Machine-learning estimates.

Compound; Symmetry; System; Method; VBM depth below vacuum [eV]
Br2Cl2EuTl2; No. 63; (010)-oriented surface; ML-r2SCAN+rVV10; 3.32
La2SnO4; P212121; (010) surface; ML-r2SCAN; 4.38
O3Rb2Sr2; No. 166; (01-12)-oriented surface; ML-r2SCAN+rVV10; 2.24
BaCuGa2La2O8; No. 10; (10-1)-oriented surface; ML-r2SCAN; 5.01
PdSe2; Pbca; (101) surface; ML-r2SCAN+rVV10; 5.16
SbSeTe; No. 12; (10-1)-oriented surface; ML-r2SCAN+rVV10; 4.91
CuLaSe3Sr; No. 164; (10-12)-oriented surface; ML-r2SCAN+rVV10; 4.46
F3H3Hg2O2; No. 4; (001)-oriented surface; ML-r2SCAN+rVV10; 7.32
N4Na2NbTa; No. 10; (101)-oriented surface; ML-r2SCAN+rVV10; 4.11
AlFrH4; No. 123; (001)-oriented surface; ML-r2SCAN; 3.17
Ca2MnN3; No. 15; (312)-oriented surface; ML-r2SCAN; 3.05
C6Br2F4; P21/c; (100) surface; ML-r2SCAN+rVV10; 6.74